Estimates, from a fitted model

For each compound: ML-estimated Debye temperature θ_D [K]; ML-estimated bulk modulus [GPa]
P63/mmc Eu2Co17 350 130
CsPd2 150 57
YTlPt4 230 180
Co3.78Mn0.22 450 180
Tl2Sn 96 36
YMgCu4 320 90
BaO2MnN3 280 49
LaAg4Sn12 200 63
CrSeBr 210 19
GaSb0.12As0.88 330 71
Im-3 Ba0.85Ir4S0.36Se11.64 240 80
TaAlCu 390 170
Zr2Cd3S7 250 65
GaZnAlS4 360 54
Fe0.92Co0.08Sb2S4 240 36
I4/m Gd9Pd11 190 90
Cr0.21Cd0.79P 270 69
Ga0.99In0.01P 440 90
CS 140 4.1
Ca4Ti5Ge3O20 520 120
InFeCu3S6Ag 260 67
Hf0.93Ta0.07 200 100
LaGe2Ni 350 100
Pr2Ni12As7 350 150